Calculated results with some random noise added

Within approximate DFT-HSE06, the Ti-N pair (TiHf–NO) in HZO (HfZrO4) in Pc (ordered arrangement of the alloy atoms) is found to have a trap level Et − Ev (2-/3-) of 5.64 eV.

Within approximate DFT-HSE06, the Ga-C pair (Ga_i–C_N) in gallium(III) nitride (GaN) is found to have a trap level Et − Ev (2+/0) of 2.43 eV.

The vacancy-Zr pair (VHf–ZrHf) in baddeleyite-type hafnia was studied in approximate DFT-HSE06 (remark: the host may rearrange around Zr_Hf–v_Hf(+1); a lower state of Zr_Hf–v_Hf(+1) may be missing; the host may rearrange around Zr_Hf–v_Hf(0)), where its trap level Et − Ev (+/0) equals 0.67 eV.

The O-Hf pair (O_i–Hf_Si) in β-silicon nitride was studied in approximate DFT-HSE06, where its trap level Et − Ev (0/2-) equals 2.77 eV.

The N-N pair (NO–NO) in hafnon (hafnium orthosilicate) was studied in approximate DFT-HSE06 (remark: the host may rearrange around N_O–N_O(+3)), where its trap level Et − Ev (3+/2+) equals 1.59 eV.